Approximate values from a learned model for possibly hypothetical materials (not first-principles results):

With ML-DFT-r2SCAN, we obtain for amorphous Si68Sr32 oxynitride with 25% N (remark: a learned potential made the glass) a static dielectric constant of 8.5. With ML-r²SCAN+rVV10, we obtain for 1L-WS2 on a Cu(111) electrode a unrelaxed work of separation of 0.83 J/m². With ML-DFT-r2SCAN, we obtain for manganese in copper at 800 K a free energy of segregation to grain boundaries of -0.23 eV. With ML-DFT-HSE06, we obtain for the S_Ba defect in Ba2MgS3 (Imm2, no. 44) (remark: further charges may be stable) a transition level above valence band (0/-1) of 1.61 eV. Calculations on the (101) face of Zn9Co2La (I41/amd, no. 141) with ML-DFT-r2SCAN yield a surface energy of 1.30 J/m². With ML-DFT-r2SCAN, we obtain for TaGe2 on BAs(110) an interface energy of 1.49 J/m². Calculations on Sn2Rh7La3 (R-3m, no. 166) with ML-DFT-r2SCAN yield a formation energy of -0.70 eV per atom. Calculations on NbCoC2 (P4/mmm) with ML-DFT-r2SCAN yield a plasma frequency of 5.10 eV. Calculations on CdThI6 (P-31m, no. 162) with ML-r²SCAN+rVV10 yield a hole mass of 1.48 m_e. With ML-DFT-r2SCAN, we obtain for WTaNa2O6 (R-3, no. 148) a formation energy of -2.57 eV per atom. With ML-r²SCAN with HSE06 band edges, we obtain for PdSn3 on Ga2AsSb(110) (remark: this method failed a lab check) an electron barrier of 0.25 eV. Calculations on Ga on Zr's site in Pb3ZrTi2O9 (Pmm2) with ML-r²SCAN with HSE06 band edges (remark: further charges may be stable) yield a transition level above valence band (0/-1) of 0.18 eV. With ML-r²SCAN+rVV10 with HSE06 band edges, we obtain for GaP(111)B grown on Mg2Si(111) a valence offset (film less substrate) of -0.35 eV. With ML-r²SCAN+rVV10 with HSE06 band edges, we obtain for P21/c La2Si2O7(011) on Fd-3m Si(110), fit 3 a valence offset (film less substrate) of -2.47 eV. Calculations on Lu0.6Si0.4O1.7/Si with ML-r²SCAN with hybrid band edges (remark: a learned potential made the glass; this method failed a lab check) yield an electron barrier of 2.05 eV. Calculations on GdYH2O2 (I-42d) with ML-DFT-r2SCAN yield a static dielectric constant of 14.2. Calculations on the (001) surface of AgScHfTiTe6 (P1) with ML-DFT-r2SCAN yield an adsorption energy of O by r2SCAN of 0.55 eV. Calculations on the (112) face of ThScAs2 (I41/amd, no. 141) with ML-r²SCAN+rVV10 yield a work function of 3.42 eV. Calculations on La2Ag3ZnGa4 (P4122) with ML-DFT-r2SCAN yield a formation energy of -0.45 eV per atom. Calculations on hexagonal CdS(11-20) grown on MgSe(100) with ML-r²SCAN+rVV10 with HSE06 band edges yield a valence offset (film less substrate) of -0.59 eV. With ML-DFT-HSE06, we obtain for Al2TaO4N (P-1) a predicted band gap of 4.31 eV. Calculations on AsOF3 (Cmcm, no. 63) with ML-r²SCAN+rVV10 (remark: without LO-TO splitting) yield a highest zone-center phonon of 953 cm⁻¹. With ML-DFT-r2SCAN, we obtain for Ru3FeGe (R3m, no. 160) a formation energy of -0.02 eV per atom. With ML-DFT-r2SCAN, we obtain for the HfO2/crystalline NbRuC2 interface, with 4.5 interfacial O atoms per nm² (remark: a learned potential made the glass; this method failed a lab check) an effective work function of 4.20 eV.